# Values estimated by a neural network

GaAs/GaAs0.9375Sb0.0625 on In0.0625Al0.9375P(001) by ML-HSE06+SOC (remark: this method failed a lab check) → valence band lineup (GaAs measured from GaAs0.9375Sb0.0625) -0.13 eV
Hf2Ga3 on β-Ga2O3(001) by ML-r²SCAN with HSE06 band edges (remark: this method failed a lab check) → n-type barrier height 0.02 eV
Nb5In6Ir3Au3O21 (P-6m2) by ML-DFT-HSE06 → estimated band gap 0.00 eV
monoclinic Bi2O3(010) grown on trigonal Ho2O2Se(0001) by ML-r²SCAN+rVV10 (remark: this method failed a lab check) → ideal work of separation 0.66 J/m2